| crystal | symmetry | functional | 589 nm refractive index |
|---|---|---|---|
| triclinic LaTi₄(SbO₄)₆ | P1 | ML-r²SCAN+U shifted to the HSE06 gap | 2.1 |